- Sr$_2$InTaO$_6$ (strontium indium tantalum oxide) (space group No. 225), (111) facet: ML-r2SCAN meta-GGA ionization potential (IP) 4.49 eV
- Ge–As–Se glass (5 at.% Ge, 8 at.% As and 87 at.% Se): an ML model of a learned potential dens. 4.08 g/cc